Properties predicted by machine learning (not calculations)

## iridium(001)–barium sulfate (001) interface
ML-r2SCAN+rVV10 with HSE06 band edges results
ΦBn: 4.63 eV

## Bi(0001) on YAlO3(100) (orthorhombic perovskite structure)
ML-r2SCAN+rVV10 with HSE06 band edges results
ΦBn: 3.62 eV